Compound & Theory & Unrelaxed work of separation [J/m²] \\
\hline
1L MoSe$_{2}$ in contact with Ir (111) & ML-r2SCAN+rVV10 & 1.24 \\
1L SnO in contact with Fe (100) & ML-r2SCAN+rVV10 & 1.75 \\
1L MoSSe (Se side down) in contact with RhTe$_{2}$ & ML-r2SCAN+rVV10 & 0.32 \\
1L WSSe (Se side down) in contact with In (101) & ML-r2SCAN+rVV10 & 0.40 \\
1L ZrNCl in contact with Cd (0001) & ML-r2SCAN+rVV10 & 0.36 \\
1L PtS$_{2}$ in contact with Fe (110) & ML-r2SCAN+rVV10 & 2.03 \\
1L SnO in contact with TaSe$_{2}$ & ML-r2SCAN+rVV10 & 0.25 \\
1L GaS in contact with As (0001) & ML-r2SCAN+rVV10 & 0.22 \\
monolayer PtSe2 on Hf(10-10) & ML-r2SCAN+rVV10 & 4.55 \\
1L GeSe in contact with Sb (0001) & ML-r2SCAN+rVV10 & 0.36 \\
1L HfSe$_{2}$ in contact with ZrSiS & ML-r2SCAN+rVV10 & 0.27 \\
1L GeSe in contact with Bi (0001) & ML-r2SCAN+rVV10 & 0.40 \\
1L α-In$_{2}$Se$_{3}$ (tetrahedral In down) in contact with Os (0001) & ML-r2SCAN+rVV10 & 2.60 \\
monolayer GaS on Ru(11-20) & ML-r2SCAN+rVV10 & 1.66 \\
1L HfS$_{2}$ in contact with Sb (0001) & ML-r2SCAN+rVV10 & 0.25 \\
monolayer GeSe on CoSi2(111) & ML-r2SCAN+rVV10 & 1.22 \\
1L PdSe$_{2}$ in contact with TaC (100) & ML-r2SCAN+rVV10 & 1.49 \\
1L PtS$_{2}$ in contact with 1T-TaS$_{2}$ & ML-r2SCAN+rVV10 & 0.28 \\
1L ZrNCl in contact with IrTe$_{2}$ & ML-r2SCAN+rVV10 & 0.22 \\
monolayer PbI2 on Ir(111) & ML-r2SCAN+rVV10 & 0.45 \\
1L GeS in contact with Co (0001) & ML-r2SCAN+rVV10 & 2.47 \\
1L HfSe$_{2}$ in contact with PtTe$_{2}$ & ML-r2SCAN+rVV10 & 0.26 \\
1L GaS in contact with Ag (111) & ML-r2SCAN+rVV10 & 0.44 \\
1L MoSSe (S side down) in contact with In (101) & ML-r2SCAN+rVV10 & 0.49 \\